Estimates, from a fitted model

Columns: ML-estimated band gap energy [eV]; ML-estimated average volume per atom [Å³/atom]
Ba2VFeO6, 1.75 14.53
Gd4Ga4SiSb2Te7, 0.61 27.9
Rb5GeP1.8N1.2, 1.14 30.6
SbFeClO2, 2.07 17.18
ordered InSb0.75P0.25, 0.27 31.7
LiZnB0.13Sm0.87O3, 4.17 11.60
Cd0.2In2.4Ag0.4Se2.8Te1.2, 1.16 30.1
Ba0.2Sr1.8ZnWO6, 3.65 12.68
Pr2Ge2O7, 4.73 13.55
CsZrAgS3, 1.80 25.3
Cs2TeI1.6Br4Cl0.4, 1.86 38.4
CsNa8Ga21O36, 4.02 12.88
Nb2S9.1O3.9Se4, 1.73 22.7
TlBiO3, 1.95 15.20
RbTb9(Cd2Se9)2, 1.90 28.3
K3In(AsO4)2, 4.41 15.25